ML-DFT (r2SCAN) predicts that WMoN4 in F-43m has an electronic permittivity by r2SCAN of 8. ML-DFT (r2SCAN) predicts that Ba2ZrO4 in I4/mmm has an electronic permittivity of 4.1. ML-hybrid DFT (HSE06) gives monoclinic Cr4O5F2 in C2/c, monoclinic an electronic permittivity of 4.1. ML-DFT (r2SCAN) gives hexagonal La4VOSe6 in P63mc, hexagonal an electronic permittivity of 7.7. ML-DFT (r2SCAN) predicts that orthorhombic RbGaGe14P14Se45 in Cmc21, orthorhombic has an electronic permittivity by r2SCAN of 7.8. ML-r2SCAN+U and HSE06 predicts that Rb2Ba2Mn3TeO12 in P-3m1 has an electronic permittivity of 3.5. ML-hybrid DFT (HSE06) gives tetragonal cadmium thioaluminate in I-4, tetragonal an electronic permittivity of 4.5. ML-DFT (r2SCAN) predicts that monoclinic SrCa3CdO5 in Cm, monoclinic has an electronic permittivity of 3.8. ML-hybrid DFT (HSE06) gives monoclinic Pb2Cu(BiO3)2 in P21/c, monoclinic an electronic permittivity of 5.6. ML-DFT (r2SCAN) gives LaEu3(BO3)4 in R32 an electronic permittivity of 3.9. ML-r2SCAN+U and HSE06 predicts that orthorhombic nickel aluminate in Pnma, orthorhombic has an electronic permittivity of 3.5. ML-HSE06, on the structure from r2SCAN+U gives triclinic C6H3O2NCl2 in P-1, triclinic an electronic permittivity of 3.1.